# Neural-network predictions

ML-HSE06 hybrid DFT run on Cs2PdSe2 (space group Immm, orthorhombic) finished: predicted E_g = 1.80 eV
ML-r2SCAN meta-GGA run on CuBGeS4 (space group I-4) (remark: without LO-TO splitting) finished: highest phonon wavenumber at q = 0 (without LO–TO splitting) = 603 cm^-1
ML-r2SCAN+rVV10 with HSE06 band edges run on Aea2 Si2CN4(100) grown on Fm-3m ZrO2(110) finished: valence band offset (Si2CN4 relative to ZrO2) = 1.14 eV
ML-HSE06 on a learned potential's paths run on Ge (germanium) (space group I222, orthorhombic), migration of the Ge vacancy, path: the easiest finished: E_m = 0.24 eV
ML-r2SCAN meta-GGA run on Co52Zr21Hf27 glass (remark: a learned potential made the glass) finished: E_form = -0.13 eV/atom
ML-r2SCAN+rVV10 run on LaZnSiSb (001) surface (space group P4/nmm, tetragonal) finished: E_surf = 0.81 J/m²
ML-r2SCAN meta-GGA run on Hf2Ni8SnB4Au15 (space group I4/m, tetragonal) finished: predicted E_g = 0.00 eV
ML-HSE06 hybrid DFT run on Mg2Si2PtO8 (130) surface (space group Immm, orthorhombic), from the bulk band edges finished: ionization energy = 7.83 eV
ML-r2SCAN meta-GGA run on Rh4Zn2AlGa (space group P4/mmm, tetragonal) finished: elastic shear modulus = 101 GPa
ML-r2SCAN meta-GGA run on Tm3MgCo4 (01-12) surface (space group R-3m, rhombohedral) finished: E_surf = 1.58 J/m²
ML-r2SCAN+D3 run on Sb29Ge8S46Se17 glass (remark: a learned potential made the glass) finished: predicted band gap excluding tail states = 1.86 eV
ML-r2SCAN meta-GGA run on LiCaSi3N5 (space group P1, triclinic), at 300 K finished: κ_lat without phonon-isotope scattering = 9.2 W m-1 K-1
ML-r2SCAN+rVV10 run on I-43d Y2C3(100) covered by Im-3m Li(111) (remark: this method failed a lab check) finished: separation work = 1.52 J/m²
ML-r2SCAN meta-GGA run on IrZn2Ga (space group P21/m) finished: bulk modulus B = 145 GPa
an ML model of a dielectric-dependent hybrid + spin-orbit coupling run on interface of KTaO3 with Ag0.5K0.5SbO3, (001) orientation, at the in-plane lattice constant of SrTiO3 (remark: this method failed a lab check) finished: valence band offset (KTaO3 relative to K0.5Ag0.5SbO3) = -0.74 eV
ML-r2SCAN with HSE06 band edges run on C14H18N2O3S (space group P-1, triclinic), F atom occupying an O lattice site, in the growth that favours it most (remark: further charges may be stable) finished: defect formation enthalpy with the Fermi energy at midgap = 1.32 eV